Output of a DFT surrogate for possibly hypothetical materials (not first-principles results)

- In2RbSF5 (Pmn21): ML-r²SCAN+rVV10, averaged at 300 K average hole effective mass 3.00 m_e
- VCdO3F (Pnma), (102) surface plane: ML-r²SCAN+rVV10 VBM depth below vacuum 7.54 eV